Surrogate-model predictions for possibly hypothetical materials (not simulated directly)

At the ML-r²SCAN level, monoclinic KNaPrSbO5 (C2) shows a lattice vibrational free energy at 298 K of 22 meV/atom. At the ML-r2SCAN+rVV10 level, trigonal ZrSeO (P3m1) shows a lattice vibrational free energy at 298 K of 8 meV/atom. According to ML-r2SCAN+rVV10, orthorhombic Ba3Sr2Ge2Te3S12 (Imm2) has a lattice vibrational free energy at 298 K of -28 meV/atom. According to ML-r²SCAN, tetragonal Zr6Si2Ru4Pt (I41/amd) has a lattice vibrational free energy at 298 K of -14 meV/atom. According to ML-r2SCAN+rVV10, tetragonal SrTe2 (I4/mcm) has a lattice vibrational free energy at 298 K of -66 meV/atom. At the ML-r²SCAN level, monoclinic KAlSi4O10 (P2/c) shows a lattice vibrational free energy at 298 K of 73 meV/atom. At the ML-r2SCAN+U level, Ba2La2NiTe2O12 (R-3) shows a lattice vibrational free energy at 298 K of 27 meV/atom. At the ML-r²SCAN level, monoclinic Hf5Pd4Si6 (P2/m) shows a lattice vibrational free energy at 298 K of -9 meV/atom. At the ML-r2SCAN+U level, monoclinic KMn6Nb2O14 (Cc) shows a lattice vibrational free energy at 298 K of 39 meV/atom. At the ML-r²SCAN level, orthorhombic K2Mg(C2O4)2 (Pnma) shows a lattice vibrational free energy at 298 K of 75 meV/atom. At the ML-r²SCAN level, cubic Sr3Ni4Au4 (I-43m) shows a lattice vibrational free energy at 298 K of -50 meV/atom. At the ML-r²SCAN level, MgZn7O8 (Pmma) shows a lattice vibrational free energy at 298 K of 30 meV/atom. At the ML-r2SCAN+rVV10 level, orthorhombic Cs2PtS2 (Immm) shows a lattice vibrational free energy at 298 K of -46 meV/atom. At the ML-r²SCAN level, monoclinic La2C2F (C2/m) shows a lattice vibrational free energy at 298 K of 16 meV/atom. At the ML-r2SCAN+U level, rhombohedral ZnFeTi(AsO4)3 (R3c) shows a lattice vibrational free energy at 298 K of 48 meV/atom. At the ML-r2SCAN+U level, tetragonal ZnCaTiO4 (I-4m2) shows a lattice vibrational free energy at 298 K of 35 meV/atom. According to ML-r2SCAN+rVV10, tetragonal Ba4SiP4 (P42/nmc) has a lattice vibrational free energy at 298 K of -31 meV/atom. At the ML-r2SCAN+rVV10 level, cubic LaZnBi (F-43m) shows a lattice vibrational free energy at 298 K of -68 meV/atom. According to ML-r2SCAN+U, monoclinic SrGa3(As2O7)2 (P21/c) has a lattice vibrational free energy at 298 K of 45 meV/atom. At the ML-r²SCAN level, monoclinic LaNbN3 (Cm) shows a lattice vibrational free energy at 298 K of 39 meV/atom. According to ML-r²SCAN, trigonal NaCdGaF6 (P-31c) has a lattice vibrational free energy at 298 K of 10 meV/atom. At the ML-r2SCAN+rVV10 level, triclinic AlS2F2 (P-1) shows a lattice vibrational free energy at 298 K of 29 meV/atom. According to ML-r²SCAN, tetragonal Ti2ON (P4/mmm) has a lattice vibrational free energy at 298 K of 43 meV/atom. According to ML-r²SCAN, cubic Y3Al3In5P3O24 (Ia-3d) has a lattice vibrational free energy at 298 K of 59 meV/atom. According to ML-r2SCAN+rVV10, tetragonal Sr4SbPS (I4mm) has a lattice vibrational free energy at 298 K of -47 meV/atom. At the ML-r²SCAN level, monoclinic BaGa2GeS6 (C2/c) shows a lattice vibrational free energy at 298 K of -14 meV/atom. At the ML-r2SCAN+rVV10 level, rhombohedral K3SbS4 (R3c) shows a lattice vibrational free energy at 298 K of -32 meV/atom. According to ML-r²SCAN, triclinic Sr12Sm2TeO10F8 (P-1) has a lattice vibrational free energy at 298 K of -1 meV/atom. According to ML-r²SCAN, monoclinic ErMoO4F (C2/m) has a lattice vibrational free energy at 298 K of 31 meV/atom. At the ML-r2SCAN+U level, trigonal CoMnMoO6 (P-31c) shows a lattice vibrational free energy at 298 K of 52 meV/atom. According to ML-r²SCAN, monoclinic Ba3Ca2Hf2N6 (C2/c) has a lattice vibrational free energy at 298 K of 5 meV/atom. According to ML-r²SCAN, trigonal YZr3Ag2Sn6 (P3) has a lattice vibrational free energy at 298 K of -46 meV/atom.